| formula | space group | theory | B_0 [GPa] |
|---|---|---|---|
| PtBr | R-3m | ML-r²SCAN+rVV10 | 43 |
| BaPb₅Br₁₂ | C2/m | ML-r²SCAN+rVV10 | 17 |